Zn₂Be₂KB₃O₉ [P1̄, No. 2] was studied in ML-HSE06 hybrid DFT, where its estimated energy gap equals 5.88 eV.
AlNaSi₅ [Cmc2₁, No. 36] was studied in ML-HSE06 hybrid DFT, where its estimated energy gap equals 0.59 eV.
Ca₇MgO₈ [Cm, No. 8] was studied in ML-HSEsol, where its estimated energy gap equals 5.44 eV.
Within ML-G0W0 with spin-orbit coupling, CaAlTiN3 [Cc] is found to have an estimated energy gap of 4.21 eV.
Within ML-HSE06 hybrid DFT, Cs3Rb2LaY4Se16 [P-1] is found to have an estimated energy gap of 1.95 eV.
AlAg₂BS₄ [I4̄, No. 82] was studied in ML-HSE06 hybrid DFT, where its estimated energy gap equals 3.26 eV.
Within ML-HSE06 hybrid DFT, VO2F [P31] is found to have an estimated energy gap of 3.58 eV.
Within ML-HSE06 hybrid DFT, NaRbAsH [P3m1, No. 156] is found to have an estimated energy gap of 1.58 eV.
Bi₃Sn₃In₆Mg [I4mm, No. 107] was studied in ML-HSE06 hybrid DFT, where its estimated energy gap equals 0.00 eV.
Ga₂AgSbP₄ [I4̄2m, No. 121] was studied in an ML model of an optimally tuned hybrid with spin-orbit coupling, where its estimated energy gap equals 1.15 eV.
TiAu₃Cl₆ [C2/c, No. 15] was studied in ML-HSE06 hybrid DFT, where its estimated energy gap equals 1.33 eV.
Lu5Ni19B6 [P6/mmm] was studied in ML-HSE06 hybrid DFT, where its estimated energy gap equals 0.00 eV.